# Approximate values from a learned model for real and hypothetical materials (not simulated directly)

## Ca3 Ge2 Lu3 O14 Sb1 (P321), temp. 300 K
ML-r²SCAN results
lattice thermal conductivity κ_pure of isotopically pure material: 1.02 W m-1 K-1

## Hf1 S1 Se1 (P3m1), temp. 300 K
ML-r2SCAN+rVV10 results
lattice thermal conductivity κ_pure of isotopically pure material: 10.5 W m-1 K-1

## Ge2 Se1 Sn1 Te2 (Cmc21), temp. 300 K
ML-r2SCAN+rVV10 results
lattice thermal conductivity κ_pure of isotopically pure material: 1.67 W m-1 K-1

## BaNb2MoO6 (barium niobium molybdenum oxide) (P21), temperature: 300
ML-r²SCAN results
direction-averaged phonon thermal conductivity of the isotopically pure crystal at room temperature from the Boltzmann transport equation with r2SCAN: 8.7 W m-1 K-1

## HgCd2Se3 (Cc), at 300 K
ML-r2SCAN+rVV10 results
lattice thermal conductivity κ_pure of isotopically pure material: 0.71 W m-1 K-1

## Li2BeF4 (FLiBe) (R-3), temp. 300 K
ML-r²SCAN results
lattice thermal conductivity κ_pure of isotopically pure material: 4.0 W m-1 K-1

## CsVW2S6 (cesium vanadium tungsten sulfide) (P-62m), temperature: 300
ML-r²SCAN results
direction-averaged phonon thermal conductivity of the isotopically pure crystal at room temperature from the Boltzmann transport equation with r2SCAN: 9.4 W m-1 K-1

## S1 Se1 Sr3 Te1 (Amm2), temp. 300 K
ML-r2SCAN+rVV10 results
lattice thermal conductivity κ_pure of isotopically pure material: 3.7 W m-1 K-1

## NpTaO4 (neptunium tantalum oxide) (C2/c), temp. 300 K
ML-r²SCAN results
lattice thermal conductivity κ_pure of isotopically pure material: 5.2 W m-1 K-1

## Cu3Bi2SeO9 (I-4), at 300 K
ML-r²SCAN results
lattice thermal conductivity κ_pure of isotopically pure material: 1.74 W m-1 K-1

## MgBeS2 (magnesium beryllium sulfide) (P-4m2), temp. 300 K
ML-r²SCAN results
lattice thermal conductivity κ_pure of isotopically pure material: 33 W m-1 K-1

## Rb2TeBr6 (rubidium hexabromotellurate) (Fm-3m), temp. 300 K
ML-r2SCAN+rVV10 results
lattice thermal conductivity κ_pure of isotopically pure material: 0.42 W m-1 K-1